{"formula": "orthorhombic SnNi2La2", "sg": "Cmmm", "xc": "ML-r2SCAN meta-GGA", "lowest plasmon [eV]": 12.3}
{"formula": "tetragonal Pt2Mg4Y", "sg": "P4_2/mnm", "xc": "ML-r2SCAN meta-GGA", "lowest plasmon [eV]": 11.4}
{"formula": "tetragonal Ir3Co2Fe2Ti5", "sg": "P4/mmm", "xc": "ML-r2SCAN meta-GGA", "lowest plasmon [eV]": 14.1}
{"formula": "tetragonal Ga2PdCoSr", "sg": "P4/nmm", "xc": "ML-r2SCAN meta-GGA", "lowest plasmon [eV]": 12.6}
{"formula": "tetragonal In4AgNi", "sg": "P4/mmm", "xc": "ML-r2SCAN meta-GGA", "lowest plasmon [eV]": 11.5}
{"formula": "tetragonal Au5PdNiLa5", "sg": "P4/mmm", "xc": "ML-r2SCAN meta-GGA", "lowest plasmon [eV]": 11.2}
{"formula": "hexagonal Co5La", "sg": "P6/mmm", "xc": "ML-r2SCAN meta-GGA", "lowest plasmon [eV]": 9.9}
{"formula": "cubic AlCd6O8", "sg": "Fm-3m", "xc": "ML-r2SCAN meta-GGA", "lowest plasmon [eV]": 1.6}
{"formula": "hexagonal GeScPb", "sg": "P6_3mc", "xc": "ML-r2SCAN meta-GGA", "lowest plasmon [eV]": 14.4}
{"formula": "orthorhombic Pd5Be2Ta5Sc3", "sg": "Cmcm", "xc": "ML-r2SCAN meta-GGA", "lowest plasmon [eV]": 15.2}
{"formula": "tetragonal W4AgRh3Sr2", "sg": "P-4m2", "xc": "ML-r2SCAN+rVV10", "lowest plasmon [eV]": 12.7}
{"formula": "tetragonal PaHg2Br5", "sg": "I4/mmm", "xc": "ML-r2SCAN+rVV10", "lowest plasmon [eV]": 2.2}